Estimated by a model fitted to DFT

When Immm V3B4(001) on R-3m Sr3V2O8(01-12) is calculated with ML-r²SCAN+rVV10 (remark: this method failed a lab check: work of separation), the work of separation per unit area is 1.34 J m-2. We ran ML-r²SCAN+rVV10 on the Bi(0001)–PbF2(111) interface (remark: this method failed a lab check: a work of adhesion's change between two substrates) and found that its interface separation energy is 0.29 J m-2.